ML-r²SCAN+U predicts that Ag$_{2}$Ni$_{2}$SO$_{6}$ (space group C2/m) has a m$_{h}$ of 1.8 m₀.
ML-r²SCAN+rVV10 predicts that vanadyl arsenate (space group P4/n) has a r2SCAN-BTE orientationally averaged lattice thermal conductivity at 300 K in the isotopically pure limit of 9 W/m-K.
ML-r²SCAN+rVV10 predicts that K$_{4}$Ba$_{2}$Li$_{2}$H$_{5}$Br$_{5}$ (space group P$\bar{1}$) has a m$_{h}$ of 7 m₀.
ML-r²SCAN+rVV10 predicts that amorphous Ta58Si42 oxynitride with 30% N (remark: a learned potential made the glass) has an elastic modulus of 113 GPa.
ML-r²SCAN with hybrid band edges gives a film of a-Bi$_{0.7}$Ho$_{0.3}$O$_{1.5}$ on GaAs (remark: a learned potential made the glass; this method failed a lab check; 4f levels left out) an electron barrier height of 0.6 eV.
ML-r²SCAN+U gives ZnNiF5 (space group C2/c) (at 300 K) a κ$_{lat}$ without phonon-isotope scattering of 3.0 W/m-K.
ML-r²SCAN predicts that Ta3V3ZnW (space group Pm-3n) has a resistivity ρ at 300 K of 74 μΩ-cm.
ML-r²SCAN+rVV10 gives a-SiSrON (30.6 at.% Si, 11.3 at.% Sr, 29 at.% O and 29 at.% N) (remark: a learned potential made the glass) an elastic modulus of 108 GPa.
ML-r²SCAN+rVV10 predicts that amorphous Zr56Mg27Hf9Ta8 oxide (remark: a learned potential made the glass) has an elastic modulus of 135 GPa.
an ML model of a dielectric-dependent hybrid+SOC gives the interface of β-Al$_{0.5}$In$_{0.25}$Ga$_{1.25}$O$_{3}$ with β-Al$_{0.5}$In$_{0.5}$GaO$_{3}$, pseudomorphic on β-Al$_{0.5}$In$_{0.25}$Ga$_{1.25}$O$_{3}$(010) (remark: this method failed a lab check) a CBM of β-Al$_{0.5}$In$_{0.5}$GaO$_{3}$ relative to β-Al$_{0.5}$In$_{0.25}$Ga$_{1.25}$O$_{3}$ of -0.3 eV.
ML-r²SCAN gives the (001) Sc$_{2}$TaGe$_{2}$ surface (space group P4/mbm) a WF of 3.8 eV.
ML-r²SCAN+rVV10 predicts that the cubic HfN(100)/orthorhombic LaScO$_{3}$(100) interface (remark: this method failed a lab check) has a work of separation W$_{sep}$ of 1.9 J m-2.
ML-r²SCAN+rVV10 predicts that the (011) Ta$_{3}$V$_{9}$Pd$_{8}$ surface (space group Amm2) has a surface energy per unit area of 2.4 J m-2.
ML-HSE06+SOC predicts that the interface of Si$_{0.34375}$Ge$_{0.65625}$ with Si$_{0.71875}$Ge$_{0.28125}$, pseudomorphic on Ge(001) (remark: this method failed a lab check) has a VBM of Si$_{0.34375}$Ge$_{0.65625}$ relative to Si$_{0.71875}$Ge$_{0.28125}$ of 0.2 eV.
an ML model of a dielectric-dependent hybrid+SOC gives the interface of Ba$_{0.5}$Pb$_{0.5}$Hf$_{0.75}$Sn$_{0.25}$O$_{3}$ with YLuO$_{3}$, pseudomorphic on AgTaO$_{3}$(001) (remark: this method failed a lab check) a CBM of YLuO$_{3}$ relative to Ba$_{0.5}$Pb$_{0.5}$Hf$_{0.75}$Sn$_{0.25}$O$_{3}$ of 2.6 eV.
ML-HSE06+SOC gives the interface of In$_{0.3125}$Ga$_{0.6875}$Sb with In$_{0.5625}$Ga$_{0.4375}$As$_{0.0625}$P$_{0.9375}$, pseudomorphic on In$_{0.75}$Al$_{0.25}$As(001) (remark: this method failed a lab check) a CBM of In$_{0.5625}$Ga$_{0.4375}$As$_{0.0625}$P$_{0.9375}$ relative to In$_{0.3125}$Ga$_{0.6875}$Sb of -0.3 eV.
ML-r²SCAN gives molybdenum in aluminum at 650 K an intergranular segregation free energy of -0.3 eV.
ML-r²SCAN gives the (101) ZrCuSiTi surface (space group P4/nmm) a WF of 4.0 eV.
ML-r²SCANh predicts that Cu$_{4}$Ag$_{8}$Ge$_{4}$TePbS$_{16}$ (space group P$\bar{1}$) has an estimated band gap E$_{g}$ of 1.4 eV.
ML-r²SCAN with HSE06 band edges gives the Be$_{4}$B/3C-SiC(110) interface (remark: this method failed a lab check) an n-SBH of 0.4 eV.
ML-r²SCAN gives amorphous aluminum silicon scandium oxide (Al$_{0.55}$Si$_{0.38}$Sc$_{0.07}$O$_{1.69}$) (remark: a learned potential made the glass) a formation energy per atom (ΔE$_{f}$) of -3.1 eV per atom.
ML-r²SCAN gives magnesium in nickel at 500 K an intergranular segregation free energy of -0.6 eV.
ML-r²SCAN gives TaTi$_{10}$AsRu$_{17}$Se$_{6}$ (space group Cc) an estimated band gap E$_{g}$ of 0.0 eV.
ML-HSE06+SOC gives GaSb/In0.6875Al0.125Ga0.1875As on InP(001) (remark: this method failed a lab check) a VBM of GaSb relative to In$_{0.6875}$Al$_{0.125}$Ga$_{0.1875}$As of 0.9 eV.
ML-r²SCAN+rVV10 predicts that the hexagonal Tc(0001)/trigonal InSiTe$_{3}$(0001) interface (remark: this method failed a lab check) has a work of separation W$_{sep}$ of 1.9 J m-2.
ML-HSE06 predicts that LiNiVO4 (space group P4322) has an estimated band gap E$_{g}$ of 3.9 eV.
ML-HSE06+SOC predicts that the interface of In$_{0.25}$Ga$_{0.75}$As$_{0.3125}$Sb$_{0.6875}$ with CdS$_{0.125}$Se$_{0.875}$, pseudomorphic on InP(001) (remark: this method failed a lab check) has a VBM of In$_{0.25}$Ga$_{0.75}$As$_{0.3125}$Sb$_{0.6875}$ relative to CdS$_{0.125}$Se$_{0.875}$ of 1.5 eV.
ML-r²SCAN gives LaScIrO$_{6}$ (space group P$\bar{3}$1c) a clamped-ion dielectric permittivity ε(∞) of 6.4.
ML-r²SCAN+rVV10 predicts that Pd(SO$_{3}$)$_{2}$ (space group P$\bar{3}$) has an incompressibility of 31 GPa.
ML-r²SCAN predicts that amorphous bismuth lanthanum tungsten tellurium oxide (Bi$_{0.64}$La$_{0.17}$W$_{0.11}$Te$_{0.08}$O$_{1.705}$) (remark: a learned potential made the glass) has a static relative permittivity of 23.
ML-rev-vdW-DF2 gives Ca3As2 (space group R-3c) a heat of formation of -1.2 eV per atom.
ML-r²SCAN+rVV10 gives Rb$_{2}$AlTh$_{2}$Te$_{6}$ (space group P2$_{1}$/c) (at T = 300 K) a κ$_{lat}$ without phonon-isotope scattering of 0.5 W/m-K.